Estimates for ideal, clean interfaces

compound, functional, remark, result
Ag(100) [Fm-3m]/ZnSe(100) [F-43m] junction, ML-r²SCAN+rVV10, this method failed a lab check: work of separation, separation work 0.95 J m-2
Al(001)/corundum-type Ga2O3(0001) stack, ML-r²SCAN+rVV10, this method failed a lab check: a work of adhesion's change between two substrates, ideal work of separation (W_sep) 1.62 J m-2